Surrogate-model predictions for known or invented materials (not first-principles results).

| compound | space group | theory | result |
|---|---|---|---|
| Ba3Zr7Mn14Zn3In9 | I4/mmm, tetragonal | ML-r2SCAN meta-GGA | ε2 at 1.5 eV excluding the intraband (Drude) term 24.7 |
| LiPb2IO6 | P212121 | ML-r2SCAN meta-GGA | m*_DOS (electrons) 1.90 m_e |
| Nb3Fe7NiRh | P3m1, trigonal | ML-r2SCAN meta-GGA | single-crystal elastic constant C44 63.4 GPa |
| BiV2CoO6 | R3, rhombohedral | ML-r2SCAN+U | single-crystal elastic constant C13 97 GPa |